CdS(110) (F-43m) on a RbCaF3(110) (Pm-3m) substrate | ML-r2SCAN+rVV10 (remark: this method failed a lab check) | work of separation: 0.86 J/m²
NbN(10-10) (P-6m2) on a B6P(0001) (R-3m) substrate, fit 2 | ML-r2SCAN+rVV10 (remark: this method failed a lab check) | work of separation: 2.91 J/m²
Fm-3m NaCl(100) on Fm-3m Ag(100) | ML-r2SCAN+rVV10 (remark: this method failed a lab check) | work of separation: 0.47 J/m²
LaAlO3(100) (Pm-3m) on a GeAsSe(001) (Pnna) substrate | ML-r2SCAN+rVV10 (remark: this method failed a lab check) | work of separation: 0.54 J/m²
Ti(0001) (P63/mmc) on a Te2O5(10-1) (P21) substrate, fit 2 | ML-r2SCAN+rVV10 (remark: this method failed a lab check) | work of separation: 6.65 J/m²
Cr2AlC(0001) (P63/mmc) on a CuAl2(211) (I4/mcm) substrate | ML-r2SCAN+rVV10 (remark: this method failed a lab check) | work of separation: 4.34 J/m²
R-3 NiTiO3(10-11) on Fm-3m BaS(100) | ML-r2SCAN+rVV10 (remark: this method failed a lab check) | work of separation: 0.85 J/m²
KBr(100) (Fm-3m) on a ScF3(110) (Pm-3m) substrate | ML-r2SCAN+rVV10 (remark: this method failed a lab check) | work of separation: 0.44 J/m²
NiGe(101) (Pnma) on a La2Hf2O7(110) (Fd-3m) substrate | ML-r2SCAN+rVV10 (remark: this method failed a lab check) | work of separation: 0.85 J/m²
HoTl(110) (Pm-3m) on a Ba3SnO(110) (Pm-3m) substrate | ML-r2SCAN+rVV10 (remark: this method failed a lab check) | work of separation: 0.84 J/m²
LaBr3(10-11) (P63/m) on a BaTiO3(100) (Amm2) substrate | ML-r2SCAN+rVV10 (remark: this method failed a lab check) | work of separation: 0.59 J/m²
ZnO(10-10) (P63mc) on a Cu2SnTe3(010) (Imm2) substrate | ML-r2SCAN+rVV10 (remark: this method failed a lab check) | work of separation: 0.66 J/m²